None of the values below was calculated or measured; each is a machine-learned estimate of what the named method would yield. Some random noise has been added.

With ML-r2SCAN, the relaxed work of adhesion for In(101) in contact with Nb-ended 211 MAX-type Nb2AlC(0001) across an interface containing 6.7 atoms of H per square nanometre (remark: not checked against measurements) is about 1.6 J/m2.
The value we adopt for the ML-HSE06 association energy (energy released on pairing, with all species neutral) of the defect formed when the Zn monovacancy captures the Li_i defect in zinc-blende ZnSe is 3.6 eV.
At the ML-r2SCAN level, the work of separation after relaxation for B-ended aluminium diboride-type ZrB2(0001) covered first with Cl at an areal density of 11.5 nm^-2 and then with Ca(001) (remark: not checked against measurements) is 2.02 J/m2.
The entry for an interstitial Ru atom attached to a single Be3V defect in silicon (remark: all defects neutral) records the ML-HSE06 interstitial-to-cluster binding energy as 2.46 eV.
System: the nearest-neighbour configuration of Br substituting for S and C substituting for W in WS2 (P63/mmc); functional: ML-HSE06; defect binding energy (pair and separate parts all uncharged, positive means bound): 2.0 eV.
The entry for a complex of one Mn atom in place of a host Si atom and an interstitial H atom at nearest-neighbour separation in SiGe records the ML-HSE06 pair binding energy (energy of the isolated neutral defects minus that of the neutral pair) as 2.34 eV.
Our ML-HSE06 estimate of the pair binding strength (energy by which the neutral pair lies below its separate neutral constituents) for the N interstitial with a single Au interstitial as its nearest neighbour in silicon is 1.6 eV.
The relaxed separation energy per unit area that ML-r2SCAN+rVV10 assigns to Os(0001) on Fe2P-type Pd2Si(11-21) with 0.62 ML of O trapped beneath the film (remark: this method has passed no lab check, and failed one on pairs that react) is 2.14 J/m2.
Within ML-r2SCAN, the energy of segregation (dopant at the optimal interface site minus dopant in the semiconductor) for Se on the Si sublattice at the boundary between Si(110) and a film of ScAg (remark: an idealized interface) comes to -4.11 eV.
The table lists the ML-HSE06 neutral binding energy (referenced to the two isolated neutral defects, positive if pairing is favoured) for a pair of adjacent defects in bulk 2H-WSe2 comprising the S_i defect and Sb at a site normally held by W as about 0.3 eV.
The ML-HSE06 data give the binding energy (neutral pair relative to its separate neutral parts, positive if bound) for a pair of adjacent defects in 3C-SiC comprising the Ni_i defect and Ti substituting for Si as about 1.0 eV.
In this work, the best-site segregation energy (interface minus semiconductor interior) for one Fe atom in an interstitial position at the interface between amorphous Ga0.9Al0.1O1.5 and Si(001) (remark: an idealized interface; a learned potential made the glass) at the ML-r2SCAN level is -0.12 eV.
